Rough figures, taken from calculations and perturbed at random

{"compound": "monoclinic hafnium dioxide", "space_group": "P21/c", "system": "O_i–Si_Hf complex", "method": "approximate HSE06", "transition level above valence band (+1/0) [eV]": 1.39}